Output of a DFT surrogate for known or invented materials (not first-principles results)

We ran ML-HSE06+D3 on Mg2In2Se5 (Pm) and found that its predicted band gap is 1.4 eV.
When AgCuGa2O4 (P-6m2) is calculated with ML-r2SCAN+rVV10, the average electron effective mass is 0.5 mₑ.
When amorphous Co75W10B10Zr5 is calculated with ML-DFT (r2SCAN) (remark: a learned potential made the glass), the ρ is 10.0 g/cc.
When monolayer Bi2Te3 on Au(100) is calculated with ML-r2SCAN+rVV10, the rigid work of separation is 0.9 J/m².